Estimates for ideal, clean interfaces

{"compound": "orthorhombic PdSi(101) grown on CsCl-type NdHg(110)", "method": "ML-r²SCAN+rVV10", "work of separation [J/m²]": 2.29}
{"compound": "tetragonal NbPd₃(112) grown on C40 NbGe₂(0001)", "method": "ML-r²SCAN+rVV10", "work of separation [J/m²]": 3.84}
{"compound": "hexagonal Be(0001) grown on tetragonal W₂B(211)", "method": "ML-r²SCAN+rVV10", "work of separation [J/m²]": 4.26}
{"compound": "hexagonal Pt₂Si₃(10-10) grown on rock-salt ErAs(100)", "method": "ML-r²SCAN+rVV10", "work of separation [J/m²]": 1.51}